Estimated by a model fitted to DFT

- Fd-3m Ti2C(111) on Pm-3m RbCaF3(100): ML-predicted r2SCAN+rVV10 (remark: this method failed a lab check: work of separation) W_sep 0.9 J/m2
- Pd16S7(110) [I-43m] on HgCdTe2(100) [P-4m2] [zincblende (110)]: ML-predicted r2SCAN+rVV10 (remark: this method failed a lab check: work of separation) W_sep 1.56 J/m2
- P63/mmc Cd(10-11) on Pm-3m BaZrO3(100): ML-predicted r2SCAN+rVV10 (remark: this method failed a lab check: work of separation) W_sep 0.74 J/m2
- sodium(110) bonded to lead fluoride (110): ML-predicted r2SCAN+rVV10 (remark: this method failed a lab check: a work of adhesion's change between two substrates) W_sep 0.6 J/m2